These calculated values have been blurred a little, so none is exact

formula & space group & system & functional & migration enthalpy (along [0 1 0]) [eV] \\
\hline
HfO2 & P21/c & interstitial K atoms in the +1 charge state, monoclinic & approximate r2SCAN & 1.99 \\